Estimates for ideal, clean interfaces

According to estimated r2SCAN+rVV10, a hexagonal YCu$_{5}$(10$\bar{1}$0)/hexagonal beryllium oxide (10$\bar{1}$0) junction (remark: this method failed a lab check: work of separation) has an interfacial work of separation of 1.19 J m⁻².

According to estimated r2SCAN+rVV10, niobium(110) on beryllium aluminate (100) (remark: this method failed a lab check: a work of adhesion's change between two substrates) has an interfacial work of separation of 2.01 J m⁻².

According to estimated r2SCAN+rVV10, a body-centered cubic tungsten(110)/mullite-type Bi$_{2}$Al$_{4}$O$_{9}$(010) junction (remark: this method failed a lab check: work of separation) has an interfacial work of separation of 1.85 J m⁻².

According to estimated r2SCAN+rVV10, a B2 HoHg(110)/cubic calcium sulfide (100) junction (remark: this method failed a lab check: work of separation) has an interfacial work of separation of 0.88 J m⁻².